tetragonal Mn2Au(001)/hexagonal MoN(10-11), lattice match 4 by ML-r2SCAN+rVV10 => shortest distance across 1.97 Å
cubic HfC(100)/InSe(0001) (P63/mmc) by ML-r2SCAN+rVV10 => shortest distance across 3.11 Å
cubic ScSb(100)/SiC(110) (F-43m) by ML-r2SCAN+rVV10 => shortest distance across 2.20 Å
Pnma NiSi(111) on P21/c CaTiSiO5(100) by ML-r2SCAN+rVV10 => shortest distance across 1.70 Å
hexagonal ZrB2(10-11)/HgH2(100) (P42/mnm) by ML-r2SCAN+rVV10 => shortest distance across 1.52 Å
face-centered cubic Pt(100)/trigonal SiO2(01-11) by ML-r2SCAN+rVV10 => shortest distance across 1.99 Å
hexagonal AuSn(10-10)/tetragonal Bi2O2Te(112) by ML-r2SCAN+rVV10 => shortest distance across 2.25 Å
P21/m ZrTe3(001) on P21/c Ca3WO6(010) by ML-r2SCAN+rVV10 => shortest distance across 2.83 Å